Formula & Functional & Remark & Barrier height for holes going from the first layer to the second layer [eV] \\
\hline
β-Ga$_2$O$_3$/β-(Al$_x$In$_{1-x}$)$_2$O$_3$ (x = 0.75) interface, strained to β-Al$_{1.25}$Ga$_{0.75}$O$_3$ (001) & an ML model of a dielectric-dependent hybrid + SOC & this method failed a lab check & 0.16 \\
β-Al1.25Ga0.75O3/β-In0.25Ga1.75O3 on β-Al0.5Ga1.5O3(001) & an ML model of a dielectric-dependent hybrid + SOC & this method failed a lab check & -0.24 \\
β-(Al$_x$Ga$_{1-x}$)$_2$O$_3$ (x = 0.375)/β-(Al$_x$In$_{1-x}$)$_2$O$_3$ (x = 0.75) interface, strained to β-Ga$_2$O$_3$ ($\bar{2}$01) & an ML model of a dielectric-dependent hybrid + SOC & this method failed a lab check & -0.06 \\
β-Al0.5In0.25Ga1.25O3/β-Al0.5Ga1.5O3 on β-Al0.75Ga1.25O3(001) & an ML model of a dielectric-dependent hybrid + SOC & this method failed a lab check & 0.09 \\